According to ML-DFT-r2SCAN, Y3IrO6 (yttrium iridium oxide) (space group R-3) has a vibrational free energy at 600 K of -57 meV per atom.

At the ML-DFT-r2SCAN level, Ba2SbO3 (space group Immm) shows a vibrational free energy at 600 K of -141 meV per atom.

According to ML-DFT-r2SCAN, Ti4Be2C5 (titanium beryllium carbide) (space group P-3m1) has a vibrational free energy at 600 K of 22 meV per atom.

According to ML-r2SCAN+U+rVV10, CsCuMgF6 (cesium copper magnesium fluoride) (space group Cm) has a vibrational free energy at 600 K of -98 meV per atom.

At the ML-DFT-r2SCAN level, Ag2MgSiSe4 (space group I-42m) shows a vibrational free energy at 600 K of -190 meV per atom.

According to ML-r2SCAN+U, Ba4Mg2Ge3Ru3O18 (space group P2_1) has a vibrational free energy at 600 K of -58 meV per atom.

According to ML-r2SCAN+rVV10, Cu2C (copper carbide) (space group R3m) has a vibrational free energy at 600 K of -91 meV per atom.

At the ML-DFT-r2SCAN level, LaNb3O9 (space group P-3c1) shows a vibrational free energy at 600 K of -54 meV per atom.